Surrogate-model predictions

orthorhombic Fe<sub>3</sub>Al<sub>2</sub>Si<sub>4</sub>(001) deposited on cubic TiIr<sub>3</sub>(110) was studied in estimated r2SCAN+rVV10, where its work of interfacial separation equals 5.33 J/m2.
tetragonal Hf<sub>5</sub>Te<sub>4</sub>(110) deposited on C49 ZrSi<sub>2</sub>(001) was studied in estimated r2SCAN+rVV10, where its work of interfacial separation equals 1.96 J/m2.
Within estimated r2SCAN+rVV10, hexagonal Co(0001) deposited on rhombohedral KHoS<sub>2</sub>(10-14) (remark: this method failed a lab check: work of separation) is found to have a work of interfacial separation of 1.45 J/m2.
Within estimated r2SCAN+rVV10, monoclinic Pt<sub>5</sub>Se<sub>4</sub>(001) deposited on fcc Rh(111) is found to have a work of interfacial separation of 2.29 J/m2.
rock-salt GdSb(100) deposited on cubic LaMg<sub>2</sub>(100) was studied in estimated r2SCAN+rVV10, where its work of interfacial separation equals 1.99 J/m2.
cubic TaIr<sub>3</sub>(111) deposited on TaN(10-10) [P-6m2] was studied in estimated r2SCAN+rVV10, where its work of interfacial separation equals 3.13 J/m2.
orthorhombic Pd<sub>3</sub>Te<sub>2</sub>(110) deposited on monoclinic HfO<sub>2</sub>(10-1) was studied in estimated r2SCAN+rVV10 (remark: this method failed a lab check: work of separation), where its work of interfacial separation equals 0.74 J/m2.
tetragonal CuMnAs(001) deposited on cubic Si(100) was studied in estimated r2SCAN+rVV10 (remark: this method failed a lab check: work of separation), where its work of interfacial separation equals 3.51 J/m2.
Within estimated r2SCAN+rVV10, tetragonal FePd(101) deposited on tetragonal Rb<sub>2</sub>HgO<sub>2</sub>(001) (remark: this method failed a lab check: work of separation) is found to have a work of interfacial separation of 0.46 J/m2.
orthorhombic BaCu<sub>2</sub>Se<sub>2</sub>(001) deposited on pyroxene-type BiGaO<sub>3</sub>(010) was studied in estimated r2SCAN+rVV10, where its work of interfacial separation equals 0.65 J/m2.
Within estimated r2SCAN+rVV10, trigonal SiO<sub>2</sub>(10-10) deposited on tetragonal Li<sub>2</sub>CN<sub>2</sub>(101) is found to have a work of interfacial separation of 1.9 J/m2.
hexagonal Mo<sub>2</sub>GaC(0001) deposited on paraelectric BaAl<sub>2</sub>O<sub>4</sub>(0001) was studied in estimated r2SCAN+rVV10 (remark: this method failed a lab check: work of separation), where its work of interfacial separation equals 2.73 J/m2.
Within estimated r2SCAN+rVV10, hexagonal C(0001) deposited on hexagonal Li<sub>3</sub>As(10-11) (remark: this method failed a lab check: work of separation) is found to have a work of interfacial separation of 0.46 J/m2.
Fm-3m DyH2(111) on R-3m KLaTe2(11-20) was studied in estimated r2SCAN+rVV10 (remark: this method failed a lab check: work of separation), where its work of interfacial separation equals 0.75 J/m2.
P63/mmc Pt2Si3(10-10) on Im-3m Fe(100) was studied in estimated r2SCAN+rVV10, where its work of interfacial separation equals 3.93 J/m2.
Within estimated r2SCAN+rVV10, monoclinic MoO<sub>2</sub>(10-1) deposited on cubic ZrO<sub>2</sub>(110) (remark: this method failed a lab check: work of separation) is found to have a work of interfacial separation of 1.16 J/m2.
MAX-phase Ti<sub>2</sub>GaN(0001) deposited on cubic LaCd(110) was studied in estimated r2SCAN+rVV10, where its work of interfacial separation equals 2.82 J/m2.
Within estimated r2SCAN+rVV10, trigonal IrGe<sub>4</sub>(10-10) deposited on chalcopyrite-type CuPN<sub>2</sub>(110) (remark: this method failed a lab check: work of separation) is found to have a work of interfacial separation of 1.87 J/m2.
Within estimated r2SCAN+rVV10, hexagonal AgCoO<sub>2</sub>(0001) deposited on orthorhombic AlGaN<sub>2</sub>(100) [wurtzite (11-20)] is found to have a work of interfacial separation of 1.83 J/m2.
Within estimated r2SCAN+rVV10, Li(110)/C49-structured HfSi<sub>2</sub>(111) (remark: this method has passed no lab check, and failed one on pairs that react) is found to have a work of separation (WoS) of 2.06 J/m2.
Within estimated r2SCAN+rVV10, P63/mmc ZrNi3(0001) on Pmmn Cu3Al(100) is found to have a work of interfacial separation of 3.99 J/m2.
hexagonal V<sub>2</sub>AlC(0001) deposited on rhombohedral CaCO<sub>3</sub>(10-11) was studied in estimated r2SCAN+rVV10 (remark: this method failed a lab check: work of separation), where its work of interfacial separation equals 0.93 J/m2.
Within estimated r2SCAN+rVV10, I4/mmm NbGa3(001) on I41/amd Mo2N(101) is found to have a work of interfacial separation of 3.99 J/m2.
cubic ZrIr<sub>3</sub>(100) deposited on orthorhombic As<sub>2</sub>O<sub>5</sub>(100) was studied in estimated r2SCAN+rVV10 (remark: this method failed a lab check: work of separation), where its work of interfacial separation equals 3.15 J/m2.
Within estimated r2SCAN+rVV10, Pb(001)/W-ended CuAl2-structured W<sub>2</sub>B(001) (remark: this method has passed no lab check, and failed one on pairs that react) is found to have a work of separation (WoS) of 2.22 J/m2.
Within estimated r2SCAN+rVV10, antiperovskite Sr<sub>3</sub>BiN(110) deposited on rhombohedral Ga<sub>2</sub>O<sub>3</sub>(01-12) is found to have a work of interfacial separation of 1.74 J/m2.
I4/m Hf5Te4(100) on F-43m YPtSb(110) was studied in estimated r2SCAN+rVV10 (remark: this method failed a lab check: work of separation), where its work of interfacial separation equals 1.2 J/m2.
orthorhombic OsAs<sub>2</sub>(101) deposited on tetragonal Cu<sub>2</sub>ZnSiTe<sub>4</sub>(001) was studied in estimated r2SCAN+rVV10, where its work of interfacial separation equals 1.11 J/m2.
Within estimated r2SCAN+rVV10, I4/m Hf5Te4(110) on P42/mnm MgF2(100) (remark: this method failed a lab check: work of separation) is found to have a work of interfacial separation of 0.41 J/m2.
tetragonal NbPd<sub>3</sub>(112) deposited on rhombohedral LaAlO<sub>3</sub>(10-11) was studied in estimated r2SCAN+rVV10 (remark: this method failed a lab check: work of separation), where its work of interfacial separation equals 1.67 J/m2.
Within estimated r2SCAN+rVV10, orthorhombic Cu<sub>3</sub>Ge(100) deposited on antiperovskite K<sub>3</sub>OI(110) (remark: this method failed a lab check: work of separation) is found to have a work of interfacial separation of 0.43 J/m2.
cubic Ir(110) deposited on monoclinic LaTaO<sub>4</sub>(100) was studied in estimated r2SCAN+rVV10 (remark: this method failed a lab check: work of separation), where its work of interfacial separation equals 2.11 J/m2.